Surrogate-model predictions

formula & symmetry & case & theory & remark & result \\
\hline
rutile TiO2 & P42/mnm & As on O's site next to interstitial Co & ML-estimated HSE06 & - & binding energy (positive if they attract) (Fermi level at mid-gap) -0.06 eV \\
wurtzite AlN & - & complex of substitutional carbon on the nitrogen sublattice and tungsten in place of one aluminum atom & ML-HSE06 & shallow levels aren't counted & ε(-1/-2) referenced to the valence band edge 5.58 eV \\
wurtzite GaN & - & B on the Ga sublattice as a nearest neighbour of Nb on the Ga sublattice & ML-HSE06 & - & association energy for B_Ga(0) + Nb_Ga(+1) → B_Ga–Nb_Ga(+1) 0.25 eV \\
monoclinic HfO2 & - & Zr_Hf-Hf_i complex & estimated HSE06 & - & pair binding energy for a Fermi level at the conduction band's bottom 0.54 eV \\